Neural-network predictions for known or invented materials.

We ran ML-r2SCAN on ZrNbSn [Pnma] and found that its resistivity ρ at 300 K is 45.9 μΩ cm.
When Ca8Sb4As7 [C2/m, No. 12] is calculated with ML-r2SCAN, the resistivity ρ at 300 K is 99 μΩ cm.
We ran ML-r2SCAN on Ac3Sb2As4Au3 [P-1] and found that its resistivity ρ at 300 K is 70 μΩ cm.
We ran ML-r2SCAN on Li2AgTe [P63/mmc, No. 194] and found that its resistivity ρ at 300 K is 34.2 μΩ cm.
When Tm5Sb3 [P63/mcm, No. 193] is calculated with ML-r2SCAN, the resistivity ρ at 300 K is 71 μΩ cm.
We ran ML-r2SCAN on ThW2Ge2 [I4/mmm] and found that its resistivity ρ at 300 K is 37.4 μΩ cm.
When Zr5Ge3N [P63/mcm, No. 193] is calculated with ML-r2SCAN, the resistivity ρ at 300 K is 71 μΩ cm.
We ran ML-PBEsol on Ti3Mn3Ga3Rh5 [Pc] and found that its resistivity ρ at 300 K is 94 μΩ cm.
When Co3BaGe2 [P6/mmm] is calculated with ML-r2SCAN, the resistivity ρ at 300 K is 29.1 μΩ cm.
We ran ML-r2SCAN on Cr3Ni2Rh6 [P-1] and found that its resistivity ρ at 300 K is 49 μΩ cm.
When La2W19O57 [P-1, No. 2] is calculated with ML-r2SCAN, the resistivity ρ at 300 K is 29.5 μΩ cm.
We ran ML-r2SCAN on Mg8Hf3 [R-3m, No. 166] and found that its resistivity ρ at 300 K is 29.7 μΩ cm.
We ran ML-r2SCAN on Li2PdAs [P63/mmc, No. 194] and found that its resistivity ρ at 300 K is 25.8 μΩ cm.
When SmNi2Cr2 [P4/nmm] is calculated with ML-r2SCAN, the resistivity ρ at 300 K is 79 μΩ cm.
When Hf3Zr3Zn2N [P4/m, No. 83] is calculated with ML-r2SCAN, the resistivity ρ at 300 K is 98 μΩ cm.
We ran ML-r2SCAN on SrMg2Au [Cmcm, No. 63] and found that its resistivity ρ at 300 K is 18.5 μΩ cm.
We ran ML-r2SCAN on SrGa4Cd2 [I4/mmm] and found that its resistivity ρ at 300 K is 21.2 μΩ cm.
When Sc4Pd3Ag [P4/mmm, No. 123] is calculated with ML-r2SCAN, the resistivity ρ at 300 K is 15.7 μΩ cm.
When Th7Co8NiSb8 [P4/mmm, No. 123] is calculated with ML-r2SCAN, the resistivity ρ at 300 K is 53 μΩ cm.
We ran ML-PBEsol with spin–orbit coupling on HfCo2 [Fd-3m] and found that its resistivity ρ at 300 K is 35.2 μΩ cm.
When Sc4Mo5N9 [P-6m2] is calculated with ML-r2SCAN, the resistivity ρ at 300 K is 70 μΩ cm.
We ran ML-r2SCAN on Y2CoV4 [P-4m2] and found that its resistivity ρ at 300 K is 115 μΩ cm.
When CrGeSb [P4/nmm, No. 129] is calculated with ML-PBEsol with spin–orbit coupling, the resistivity ρ at 300 K is 54 μΩ cm.
When Ti2CBi [P63/mmc] is calculated with ML-PBEsol, the resistivity ρ at 300 K is 19.2 μΩ cm.